Estimated by a model fitted to DFT

Within estimated r2SCAN+rVV10, C2/m As2Te3(100) on Fm-3m CaS(100) is found to have a work of interfacial separation of 0.3 J/m2.
L12 HfIr3 (100)/monoclinic NbSb2 (001) was studied in estimated r2SCAN+rVV10, where its work of interfacial separation equals 4.6 J/m2.
Pd(001) on TaC(110) (rock salt structure) was studied in estimated r2SCAN+rVV10 (remark: this method has passed no lab check, and failed one on pairs that react), where its work of separation (WoS) equals 4.4 J/m2.
Within estimated r2SCAN+rVV10, cubic SrTl (110)/cubic FeRh (100) is found to have a work of interfacial separation of 2.5 J/m2.
WC-type MoP (10-10)/tetragonal HgCdTe2 (100) [zincblende (110)] was studied in estimated r2SCAN+rVV10 (remark: this method failed a lab check: work of separation), where its work of interfacial separation equals 0.8 J/m2.
Within estimated r2SCAN+rVV10, tetragonal TiAl (001)/hexagonal Sc5Ge3 (0001) is found to have a work of interfacial separation of 3.1 J/m2.
Within estimated r2SCAN+rVV10, CuZn (110)/MgWO4 (−111) (wolframite type) (remark: this method failed a lab check: a work of adhesion's change between two substrates) is found to have a work of separation (WoS) of 0.7 J/m2.
Within estimated r2SCAN+rVV10, Os (0001)/ZrN (001) (rock salt type) (remark: this method has passed no lab check, and failed one on pairs that react) is found to have a work of separation (WoS) of 3.2 J/m2.
tetragonal TaP (103)/δ-NbN (100) was studied in estimated r2SCAN+rVV10, where its work of interfacial separation equals 1.9 J/m2.
Fm-3m YB12(110) on Pm-3m VTc(110) was studied in estimated r2SCAN+rVV10, where its work of interfacial separation equals 5.4 J/m2.
Within estimated r2SCAN+rVV10, Ir (111)/NbN (001) (rock salt type) (remark: this method has passed no lab check, and failed one on pairs that react) is found to have a work of separation (WoS) of 3.8 J/m2.
Fm-3m Rb2O(111) on Fm-3m K2Se(111) was studied in estimated r2SCAN+rVV10, where its work of interfacial separation equals 0.3 J/m2.
Within estimated r2SCAN+rVV10, trigonal ZrTe2 (0001)/orthorhombic NiGe (101) is found to have a work of interfacial separation of 1 J/m2.
TiAl (101)/NbN (001) (rock salt type) was studied in estimated r2SCAN+rVV10 (remark: this method has passed no lab check, and failed one on pairs that react), where its work of separation (WoS) equals 2.4 J/m2.
Within estimated r2SCAN+rVV10, monoclinic Ir4Si5 (001)/hexagonal Nb2AlC (0001) is found to have a work of interfacial separation of 4.5 J/m2.
Within estimated r2SCAN+rVV10, cubic LuRh2 (111)/cubic YbHg (111) is found to have a work of interfacial separation of 3.1 J/m2.
Within estimated r2SCAN+rVV10, hexagonal Zr5Al3C (10-10)/orthorhombic PdGe (111) is found to have a work of interfacial separation of 3 J/m2.
rhombohedral B13C2 (0001)/monoclinic MoO2 (100) was studied in estimated r2SCAN+rVV10, where its work of interfacial separation equals 3.3 J/m2.
Within estimated r2SCAN+rVV10, Pbam Pb3O4(110) on P21/m V2O5(001) is found to have a work of interfacial separation of 0.4 J/m2.
rhombohedral NiS (11-20)/tetragonal LaOCl (001) was studied in estimated r2SCAN+rVV10 (remark: this method failed a lab check: work of separation), where its work of interfacial separation equals 0.3 J/m2.
Within estimated r2SCAN+rVV10, fcc Cu (100)/tetragonal Ti5Te4 (100) is found to have a work of interfacial separation of 1 J/m2.
Within estimated r2SCAN+rVV10, Re(0001) on SnO(001) (litharge structure) (remark: this method failed a lab check: a work of adhesion's change between two substrates) is found to have a work of separation (WoS) of 1.6 J/m2.
Na (110)/Ca-terminated CaTiO3 (010) (orthorhombic perovskite type) was studied in estimated r2SCAN+rVV10 (remark: this method failed a lab check: a work of adhesion's change between two substrates), where its work of separation (WoS) equals 0.5 J/m2.
Within estimated r2SCAN+rVV10, P63/mmc PdTe(10-11) on Ibam Ba2ZnAs2(010) (remark: this method failed a lab check: work of separation) is found to have a work of interfacial separation of 1 J/m2.
hexagonal InN (11-20)/hexagonal InGaO3 (11-20) was studied in estimated r2SCAN+rVV10, where its work of interfacial separation equals 2.7 J/m2.
Within estimated r2SCAN+rVV10, orthorhombic SrRuO3 (100)/monoclinic LaTaO4 (100) (remark: this method failed a lab check: work of separation) is found to have a work of interfacial separation of 1.9 J/m2.
trigonal CaIr2P2 (10-10)/monoclinic HgCdO2 (11-1) was studied in estimated r2SCAN+rVV10, where its work of interfacial separation equals 1.5 J/m2.
Within estimated r2SCAN+rVV10, tetragonal FeGa3 (001)/rhombohedral CuGaO2 (01-12) is found to have a work of interfacial separation of 1.2 J/m2.
Within estimated r2SCAN+rVV10, Fd-3m HfW2(100) on Fm-3m CsF(100) (remark: this method failed a lab check: work of separation) is found to have a work of interfacial separation of 1.1 J/m2.
Within estimated r2SCAN+rVV10, cubic RuAl (110)/orthorhombic SrN6 (011) (remark: this method failed a lab check: work of separation) is found to have a work of interfacial separation of 0.8 J/m2.
cubic Laves phase PrPt2 (100)/bcc W (111) was studied in estimated r2SCAN+rVV10, where its work of interfacial separation equals 4.2 J/m2.
tetragonal ZrAl3 (001)/skutterudite IrAs3 (100) was studied in estimated r2SCAN+rVV10 (remark: this method failed a lab check: work of separation), where its work of interfacial separation equals 2.2 J/m2.